## lithium titanium sulfide Li3Ti4S3 (C2/c, monoclinic)
ML-r2SCAN results
remark: without LO-TO splitting
maximum zone-center phonon frequency (no LO-TO splitting): 464 cm-1

## zinc iron aluminum oxide Zn4Fe3Al5O16 (P2, monoclinic), interstitial H atom (H_i)
an ML model of the study of a defect (r2SCAN, against HSE06's band edges) results
remark: further charges may be stable
ΔHf of the defect at EF = E_VBM + Eg/2 in its most favorable growth limit: 0.63 eV

## barium strontium calcium oxide Ba11Sr4CaO16 (I4/mmm, tetragonal)
ML-r2SCAN results
clamped-ion permittivity ε∞ computed with the r2SCAN functional: 3.78

## film of crystalline TaZrN2 on amorphous HfO2
ML-r2SCAN results
remark: a learned potential made the glass; this method failed a lab check
effective work function of the metal on the dielectric: 4.29 eV